Neural-network predictions for possibly hypothetical materials.

ML-r2SCAN+rVV10 predicts that monoclinic MnOS (space group C2/m) (at 300 K) has a frequency ω at which the normalized cumulative κ_L reaches 90% of 193 cm⁻¹. ML-r2SCAN meta-GGA gives rhombohedral CdGaPTe (space group R3m) (at 300 K) a C_V/V of 1.44 MJ/(m³ K). ML-r2SCAN+rVV10 predicts that rhombohedral Mg2SBr2 (space group R-3m) (at 300 K) has a median τ_ph (heat carriers) of 7.3 ps. ML-r2SCAN+rVV10 shifted to the HSE06 gap predicts that Au2HfTe3 (space group C2/m) has a predicted absorption threshold measured from the band-gap energy of 0.178 eV.